Values estimated by a neural network (not simulated directly).

Within ML-r2SCAN+rVV10 with HSE06 band edges, I-42d AgInSe2(103) on R-3m Ca2Pt3O8(0001) is found to have a valence offset (film less substrate) of 0.48 eV. Within ML-r2SCAN meta-GGA, Li in the Al matrix (T = 900 K) is found to have a free energy of segregation to grain boundaries of -0.20 eV. Within ML-r2SCAN meta-GGA, an OsO₂/CdSe (101̄0) stack is found to have an interface energy of 0.16 J/m². tetragonal Tl₂CaF₄ in I4/mmm was studied in ML-MS2, where its energy of formation equals -2.77 eV per atom. The (100) surface of orthorhombic MgHf₂O₅ in Cmcm (from the bulk band edges) was studied in ML-HSE06 hybrid DFT, where its ionization potential equals 7.28 eV. the β-In₀.₂₅Ga₁.₇₅O₃/β-AlIn₀.₅Ga₀.₅O₃ interface on β-Al₁.₅In₀.₂₅Ga₀.₂₅O₃(001) was studied in an ML model of a dielectric-dependent hybrid + spin-orbit coupling (remark: this method failed a lab check), where its hole barrier from the first layer into the second equals -0.05 eV. a tetragonal BaCu₂O₂ (001)/cubic CaF₂ (111) junction was studied in ML-r2SCAN+rVV10 with HSE06 band edges, where its valence offset (film less substrate) equals 5.28 eV. Within ML-r2SCAN+rVV10, a bilayer of HfGeTe₄ (remark: this method failed a lab check) is found to have a work of separation of 0.345 J/m². Within ML-HSE06 hybrid DFT, CuHgS2 in I-42d is found to have a predicted band gap of 0.00 eV. Within ML-r2SCAN meta-GGA, a neutral Se vacancy in Ga2SiSe in I-42d (Se-rich) is found to have a defect formation energy of 3.59 eV. Within ML-HSE06 hybrid DFT, Rb3AgPb2Br9 in P-3m1 is found to have a predicted band gap of 0.00 eV. tetragonal Pb₅Zr₅O₁₄ in P4/nbm was studied in ML-r2SCAN+U and HSE06, where its electronic permittivity equals 5.60. monoclinic Mg₂Sc₂Te₅ in C2/m was studied in ML-r2SCAN+rVV10, where its hole mass equals 0.43 m_e. The point defect N_Al in zincblende AlN was studied in ML-DD-RSH-CAM (remark: further charges may be stable), where its transition level above valence band (0/-1) equals 3.60 eV. the cubic Na (100)/orthorhombic ZnSiN₂ (100) interface was studied in ML-r2SCAN+rVV10 (remark: this method failed a lab check), where its work of separation equals 1.20 J/m². orthorhombic MgPt₂Al₂ in Pmmn was studied in ML-r2SCAN meta-GGA, where its energy of formation equals -0.94 eV per atom. Within ML-r2SCAN meta-GGA, rhombohedral NaCrGeB₃ in R3̄m is found to have a mean lattice thermal conductivity with one isotope of each element at 300 K by the Boltzmann equation in r2SCAN of 16.9 W/(m K). Within ML-HSE06 hybrid DFT, tetragonal Sn₃TiO₈ in I4̄2m is found to have a static permittivity of 24.9. Within ML-HSE06 + spin-orbit coupling, Zn0.1875Cd0.8125Se/In0.9375Al0.0625As0.6875P0.3125 on Hg0.0625Cd0.9375S(001) (remark: this method failed a lab check) is found to have an electron barrier from the first layer into the second of 0.02 eV. Ge–Se–S glass (17 at.% Ge, 55 at.% Se and 28 at.% S) was studied in ML-r2SCAN+D3 (remark: a learned potential made the glass), where its formation energy equals -0.07 eV/atom. Zr₀.₇₂Si₀.₂₃Sr₀.₀₅Ox glass was studied in ML-r2SCAN+rVV10 (remark: a learned potential made the glass), where its Young's modulus equals 114 GPa. The (111) surface of cubic Cu₁₅Mn₄ in I4̄3d was studied in ML-RPBE, where its adsorption energy of H by RPBE equals -0.30 eV. monoclinic Cs₂Hg₂CdSnTe₆ in C2/c was studied in ML-r2SCAN+rVV10, where its bulk modulus equals 19.4 GPa. trigonal Ga₅Hf₆N₁₀ in P3m1 was studied in ML-r2SCAN meta-GGA, where its shear modulus equals 87 GPa.